Estimated by a model fitted to DFT

formula	method	work of separation W$_{sep}$ [J m-2]
Fm-3m Th(100) on P63/mcm Nb5N6(0001)	surrogate r2SCAN+rVV10	2.85